compound	symmetry	functional	optical dielectric constant (real part, 633 nm)
BaPd2InGa	#129	ML-r2SCAN	-11.1
TiNiGe	#46	ML-r2SCAN	5.3
TeTiPdSe3	#3	ML-r2SCAN	5.9
AgIn2S4	#227	ML-r2SCAN	3.6